{"formula": "La0.5Y0.5Al0.25Sc0.75O3/LaxBi1−xGaO3 (x = 0.5) grown on LSAT(001)", "xc": "an ML model of a dielectric-dependent hybrid + spin-orbit coupling", "remark": "this method failed a lab check", "electron barrier from the first layer into the second [eV]": -1.67}
{"formula": "PbZrO3/Ba0.5Sr0.5Hf0.75Sn0.25O3 grown on PrScO3(001)", "xc": "an ML model of a dielectric-dependent hybrid + spin-orbit coupling", "remark": "this method failed a lab check", "electron barrier from the first layer into the second [eV]": 1.79}
{"formula": "β-AlInxGa1−xO3 (x = 0.25)/β-(AlxIn1−x)2O3 (x = 0.75) grown on β-Al0.5In0.25Ga1.25O3(010)", "xc": "an ML model of a dielectric-dependent hybrid + spin-orbit coupling", "remark": "this method failed a lab check", "electron barrier from the first layer into the second [eV]": 0.20}
{"formula": "KTaO3/KTa0.5Sb0.5O3 on KTaO3(001)", "xc": "an ML model of a dielectric-dependent hybrid + spin-orbit coupling", "remark": "this method failed a lab check", "electron barrier from the first layer into the second [eV]": 0.89}
{"formula": "Ca0.5Pb0.5Zr0.25Ti0.75O3/La0.5Bi0.5InO3 on KTaO3(001)", "xc": "an ML model of a dielectric-dependent hybrid + spin-orbit coupling", "remark": "this method failed a lab check", "electron barrier from the first layer into the second [eV]": 1.29}
{"formula": "β-Al0.5Ga1.5O3/β-Al1.25In0.5Ga0.25O3 on β-Ga2O3(001)", "xc": "an ML model of a dielectric-dependent hybrid + spin-orbit coupling", "remark": "this method failed a lab check", "electron barrier from the first layer into the second [eV]": 0.07}
{"formula": "β-Al0.5Ga1.5O3/β-Al1.25In0.25Ga0.5O3 on β-Al0.25In0.25Sc1.5O3(−201)", "xc": "an ML model of a dielectric-dependent hybrid + spin-orbit coupling", "remark": "this method failed a lab check", "electron barrier from the first layer into the second [eV]": 0.43}
{"formula": "NaNbO3/KTaxNb1−xO3 (x = 0.25) grown on BiAl0.25Sc0.75O3(001)", "xc": "an ML model of a dielectric-dependent hybrid + spin-orbit coupling", "remark": "this method failed a lab check", "electron barrier from the first layer into the second [eV]": -0.28}
{"formula": "PbTiO3/NaNbO3 grown on SrTiO3(001)", "xc": "an ML model of a dielectric-dependent hybrid + spin-orbit coupling", "remark": "this method failed a lab check", "electron barrier from the first layer into the second [eV]": -0.19}
{"formula": "SrxPb1−xSnO3 (x = 0.5)/SrZrO3 grown on KNbO3(001)", "xc": "an ML model of a dielectric-dependent hybrid + spin-orbit coupling", "remark": "this method failed a lab check", "electron barrier from the first layer into the second [eV]": 1.53}
{"formula": "β-AlGaO3/β-(AlxGa1−x)2O3 (x = 0.375) grown on β-Al1.25In0.25Ga0.5O3(−201)", "xc": "an ML model of a dielectric-dependent hybrid + spin-orbit coupling", "remark": "this method failed a lab check", "electron barrier from the first layer into the second [eV]": -0.26}
{"formula": "AgTaO3/SrSnO3 on SrTiO3(001)", "xc": "an ML model of a dielectric-dependent hybrid + spin-orbit coupling", "remark": "this method failed a lab check", "electron barrier from the first layer into the second [eV]": 0.20}
{"formula": "β-Ga2O3/β-AlGaO3 grown on β-Al0.5In0.25Ga1.25O3(001)", "xc": "an ML model of a dielectric-dependent hybrid + spin-orbit coupling", "remark": "this method failed a lab check", "electron barrier from the first layer into the second [eV]": 0.89}
{"formula": "CaZrxSn1−xO3 (x = 0.5)/LaScO3 grown on Ba0.5Pb0.5TiO3(001)", "xc": "an ML model of a dielectric-dependent hybrid + spin-orbit coupling", "remark": "this method failed a lab check", "electron barrier from the first layer into the second [eV]": 0.24}
{"formula": "LaAlxSc1−xO3 (x = 0.75)/PbZrxGe1−xO3 (x = 0.25) grown on CaTiO3(001)", "xc": "an ML model of a dielectric-dependent hybrid + spin-orbit coupling", "remark": "this method failed a lab check", "electron barrier from the first layer into the second [eV]": -1.94}
{"formula": "La0.5Y0.5Sc0.75Lu0.25O3/NaTaxSb1−xO3 (x = 0.5) grown on SrZr0.5Hf0.5O3(001)", "xc": "an ML model of a dielectric-dependent hybrid + spin-orbit coupling", "remark": "this method failed a lab check", "electron barrier from the first layer into the second [eV]": -2.15}
{"formula": "BaxSr1−xZrO3 (x = 0.5)/LaAlxSc1−xO3 (x = 0.5) grown on SrGeO3(001)", "xc": "an ML model of a dielectric-dependent hybrid + spin-orbit coupling", "remark": "this method failed a lab check", "electron barrier from the first layer into the second [eV]": 1.26}
{"formula": "YScO3/CaSnO3 on SrTiO3(001)", "xc": "an ML model of a dielectric-dependent hybrid + spin-orbit coupling", "remark": "this method failed a lab check", "electron barrier from the first layer into the second [eV]": -2.53}
{"formula": "β-Ga2O3/β-(AlxGa1−x)2O3 (x = 0.75) grown on β-Al1.5Ga0.5O3(−201)", "xc": "an ML model of a dielectric-dependent hybrid + spin-orbit coupling", "remark": "this method failed a lab check", "electron barrier from the first layer into the second [eV]": 1.34}
{"formula": "LaScO3/K0.5Ag0.5NbO3 on PbHfO3(001)", "xc": "an ML model of a dielectric-dependent hybrid + spin-orbit coupling", "remark": "this method failed a lab check", "electron barrier from the first layer into the second [eV]": -3.03}
{"formula": "LaLuO3/CaHfO3 grown on SrZr0.75Ti0.25O3(001)", "xc": "an ML model of a dielectric-dependent hybrid + spin-orbit coupling", "remark": "this method failed a lab check", "electron barrier from the first layer into the second [eV]": -0.81}
{"formula": "β-Al0.5Ga1.5O3/β-Al0.75In0.25GaO3 on β-Al0.25Ga1.75O3(010)", "xc": "an ML model of a dielectric-dependent hybrid + spin-orbit coupling", "remark": "this method failed a lab check", "electron barrier from the first layer into the second [eV]": 0.02}
{"formula": "SrGeO3/KTaO3 grown on K0.5Ag0.5SbO3(001)", "xc": "an ML model of a dielectric-dependent hybrid + spin-orbit coupling", "remark": "this method failed a lab check", "electron barrier from the first layer into the second [eV]": 1.20}
{"formula": "β-Al0.5In0.25Ga1.25O3/β-AlGaO3 grown on β-Al0.5Ga1.5O3(010)", "xc": "an ML model of a dielectric-dependent hybrid + spin-orbit coupling", "remark": "this method failed a lab check", "electron barrier from the first layer into the second [eV]": 0.92}